# Surrogate-model predictions for possibly hypothetical materials

Q: What does ML-r2SCAN+rVV10 with HSE06 band edges give for M′-fergusonite-type YTaO4(010) covered by RuAl(110)?
A: The barrier height Φ_Bn is 1.18 eV.

Task: estimate the ML-HSE06 with spin-orbit coupling where it matters, over all directions result for triclinic C8H16BaN4O9S2 (space group P-1, #2).
Answer: m_e* 7.1 m_0

Task: estimate the ML-r²SCAN result for monoclinic AuSnO4 (space group C2/m, #12) (temperature: 300).
Answer: direction-averaged phonon thermal conductivity of the isotopically pure crystal at 300 K from the Boltzmann transport equation with r2SCAN 26.0 W/m-K

Task: estimate the ML-HSE06 result for tetragonal Y4Al19Fe7Pd (space group P4/nmm, #129).
Answer: predicted electronic band gap 0.00 eV

Task: estimate the ML-r²SCAN result for Ba5Sr3Ca2Zn5Ni5 (space group R3m).
Answer: elastic shear modulus 7.9 GPa

Q: What does an ML model of a learned potential give for amorphous Si0.69Ti0.2Sr0.11O1.03N0.58?
A: The specific mass is 3.09 g/cc.

Task: estimate the ML-r2SCAN+rVV10 result for bilayer V2CuS4 (remark: this method failed a lab check).
Answer: separation work 0.423 J m-2

Q: What does ML-HSE06 + spin-orbit coupling give for the interface of InAs with In0.25Al0.5625Ga0.1875As0.5625Sb0.4375 on AlSb(001) (remark: this method failed a lab check)?
A: The band offset CBM(second layer) − CBM(first layer) is 0.90 eV.

Task: estimate the ML-r2SCAN+rVV10 with HSE06 band edges result for Cmc21 Rb2S3(100) grown on I4/mmm PbF4(001).
Answer: band offset VBM(film) − VBM(substrate) 3.35 eV

Q: What does ML-r²SCAN give for orthorhombic Y2PtTe2 (space group Pnma, #62)?
A: The plasma energy is 0.91 eV.

Q: What does ML-r2SCAN with hybrid band edges give for amorphous Tm0.9Mg0.1O1.45/GaN (remark: a learned potential made the glass; this method failed a lab check; 4f levels left out)?
A: The electron tunneling barrier is 1.36 eV.

Q: What does ML-r2SCAN+rVV10 with HSE06 band edges give for rock salt-type LiCl(001) covered by Pb(111)?
A: The barrier height Φ_Bn is 3.66 eV.

Task: estimate the ML-r2SCAN+U+rVV10 result for monoclinic MoF4 (space group P21/c, #14).
Answer: B_0 32.9 GPa

Task: estimate the ML-r2SCAN+rVV10 result for triclinic CuMnCl4·4H2O (space group P-1, #2) (remark: without LO-TO splitting).
Answer: maximum zone-center phonon frequency (no LO-TO splitting) 3736 1/cm

Q: What does ML-r²SCAN give for tetragonal LiBa4CrO4(CO3)2 (space group I-42m, #121)?
A: The electronic dielectric constant is 3.45.

Task: estimate the ML-r2SCAN+U result for Ba2PrV3O11 (space group P21/c).
Answer: B_0 67 GPa